Surrogate-model predictions

## Tl(0001) on a CaCrO4(100) substrate
ML-r2SCAN+rVV10 results
remark: this method failed a lab check: work of separation
work of separation (WoS): 0.49 J m-2

## CrSb(10-10) on a CaSb2O6(10-12) substrate
ML-r2SCAN+rVV10 results
remark: this method failed a lab check: work of separation
work of separation (WoS): 1.57 J m-2

## Ta2AlC(0001) on a Sn(101) substrate
ML-r2SCAN+rVV10 results
work of separation (WoS): 3.38 J m-2

## InTe(100) on a Mg3Sb2(10-11) substrate
ML-r2SCAN+rVV10 results
remark: this method failed a lab check: work of separation
work of separation (WoS): 0.55 J m-2

## Li(111) on a W5Si3(110) substrate
ML-r2SCAN+rVV10 results
work of separation (WoS): 2.45 J m-2

## SnF3(100) on a K2S(111) substrate
ML-r2SCAN+rVV10 results
work of separation (WoS): 0.45 J m-2

## Nb5Se4(110) on a VFeSb(110) substrate
ML-r2SCAN+rVV10 results
remark: this method failed a lab check: work of separation
work of separation (WoS): 1.69 J m-2

## Rh(110) on a KHgF3(100) substrate
ML-r2SCAN+rVV10 results
remark: this method failed a lab check: work of separation
work of separation (WoS): 2.3 J m-2

## P63/mmc AuSn(10-10) on R-3m Bi2GeTe4(0001)
ML-r2SCAN+rVV10 results
remark: this method failed a lab check: work of separation
work of separation (WoS): 0.44 J m-2

## Pm-3m ScPd3(110) on Pnma YScO3(100)
ML-r2SCAN+rVV10 results
remark: this method failed a lab check: work of separation
work of separation (WoS): 2.08 J m-2

## 1T'-MoTe2(001) on a TiSe2(0001) substrate
ML-r2SCAN+rVV10 results
work of separation (WoS): 0.35 J m-2

## Cr2AlC(10-10) on a VNi3(101) substrate
ML-r2SCAN+rVV10 results
work of separation (WoS): 3.88 J m-2